Surrogate-model predictions

* P4/mbm Hf3Si2(110) on C2/m Pt3Si(11-1): ML-r2SCAN+rVV10 W_sep 5.23 J/m2
* YAg(110) [Pm-3m]/Fe3O4(110) [Fd-3m] interface: ML-r2SCAN+rVV10 W_sep 2.44 J/m2
* Pt(100) [Fm-3m]/GeF2(100) [P212121] interface: ML-r2SCAN+rVV10 (remark: this method failed a lab check: work of separation) W_sep 1.11 J/m2
* FePt(100) [P4/mmm]/Sr2B2O5(001) [P21/c] interface: ML-r2SCAN+rVV10 (remark: this method failed a lab check: work of separation) W_sep 1.32 J/m2
* MoO2(101) [P42/mnm]/Co(10-10) [P63/mmc] interface: ML-r2SCAN+rVV10 W_sep 2.16 J/m2
* Cu(001) on top of LiF(110) (rock salt type): ML-r2SCAN+rVV10 (remark: this method failed a lab check: a work of adhesion's change between two substrates) W_sep 0.56 J/m2
* DyH2(111) [Fm-3m]/SrS2(001) [I4/mcm] interface: ML-r2SCAN+rVV10 (remark: this method failed a lab check: work of separation) W_sep 1.77 J/m2
* Pt(001) on top of Mo2N(001) (anti-anatase type): ML-r2SCAN+rVV10 (remark: this method has passed no lab check, and failed one on pairs that react) W_sep 4.2 J/m2
* Cu(110) [Fm-3m]/Hf5Si3(10-10) [P63/mcm] interface: ML-r2SCAN+rVV10 W_sep 3.64 J/m2
* CoGa(110) [Pm-3m]/MoSe2(0001) [P63/mmc] interface: ML-r2SCAN+rVV10 (remark: this method failed a lab check: work of separation) W_sep 0.79 J/m2
* P63/mmc Ti(10-10) on P-3m1 La2O3(01-11): ML-r2SCAN+rVV10 (remark: this method failed a lab check: work of separation) W_sep 1.99 J/m2
* LiPd(10-10) [P-6m2]/Zr3Te(101) [I-4] interface: ML-r2SCAN+rVV10 W_sep 3.07 J/m2
* LaS(100) [Fm-3m]/MnPd(001) [P4/mmm] interface: ML-r2SCAN+rVV10 W_sep 2 J/m2
* Hf2Te(001) [C2/m]/Bi2Se3(0001) [R-3m] interface: ML-r2SCAN+rVV10 (remark: this method failed a lab check: work of separation) W_sep 0.73 J/m2
* HfSiS(001) [P4/nmm]/Na(111) [Im-3m] interface: ML-r2SCAN+rVV10 W_sep 0.61 J/m2
* Pmc21 AlGaN2(110) [wurtzite (10-10)] on P63/mmc MoTe2(0001): ML-r2SCAN+rVV10 W_sep 0.49 J/m2
* TiAlN2(001) [P4/mmm] [rock salt (100)]/Co2MnGa(111) [Fm-3m] interface: ML-r2SCAN+rVV10 W_sep 3.64 J/m2
* ThRh3(110) [Pm-3m]/CaSnO3(10-14) [R-3] interface: ML-r2SCAN+rVV10 (remark: this method failed a lab check: work of separation) W_sep 2.39 J/m2
* Ni(111) [Fm-3m]/Zr5Al3C(0001) [P63/mcm] interface: ML-r2SCAN+rVV10 W_sep 4.02 J/m2
* Ru(0001) on top of HfSi2(101) (C49 type): ML-r2SCAN+rVV10 (remark: this method has passed no lab check, and failed one on pairs that react) W_sep 4.31 J/m2
* LaCuO3(10-14) [R-3c]/TaB2(10-11) [P6/mmm] interface: ML-r2SCAN+rVV10 W_sep 2.97 J/m2
* Pt3Sn(111) on top of TiO2(110) (brookite structure): ML-r2SCAN+rVV10 (remark: this method failed a lab check: a work of adhesion's change between two substrates) W_sep 0.91 J/m2
* P-3m1 PtTe2(0001) on Fm-3m Li2Te(111): ML-r2SCAN+rVV10 (remark: this method failed a lab check: work of separation) W_sep 0.32 J/m2
* AuSn(0001) [P63/mmc]/Cu2O(111) [Pn-3m] interface: ML-r2SCAN+rVV10 (remark: this method failed a lab check: work of separation) W_sep 1.43 J/m2
* AuSn4(001) [Ccce]/TaO2(100) [P42/mnm] interface: ML-r2SCAN+rVV10 W_sep 0.5 J/m2
* Pm-3m Sr3SnO(110) on P2/c ScNbO4(010): ML-r2SCAN+rVV10 (remark: this method failed a lab check: work of separation) W_sep 0.96 J/m2
* BaAgSb(0001) [P63/mmc]/MgCl2(0001) [P-3m1] interface: ML-r2SCAN+rVV10 W_sep 0.26 J/m2
* Ag(111) on top of ZrSi2(001) (C49 type): ML-r2SCAN+rVV10 (remark: this method has passed no lab check, and failed one on pairs that react) W_sep 2.01 J/m2
* KCl(100) [Fm-3m]/Xe(100) [Fm-3m] interface: ML-r2SCAN+rVV10 W_sep 0.12 J/m2
* NbFeSb(110) [F-43m]/Lu2Sn2O7(110) [Fd-3m] interface: ML-r2SCAN+rVV10 W_sep 1.5 J/m2
* Zr3Te(110) [I-4]/CsPbCl3(110) [Pm-3m] interface: ML-r2SCAN+rVV10 (remark: this method failed a lab check: work of separation) W_sep 1.73 J/m2
* R-3c NaNO3(10-11) on P42/nmc HfO2(100): ML-r2SCAN+rVV10 W_sep 0.78 J/m2